Estimates, from a fitted model

Columns: ML-estimated thermal conductivity [W/m·K]; ML-estimated Young's modulus [GPa]
ZnGeSb2 7.4 72
Mn1.12Ir0.833Rh0.147Sb0.9 9 116
Mg2Si0.64Ge0.36 4.0 107
SrDy2PdO5 2.2 182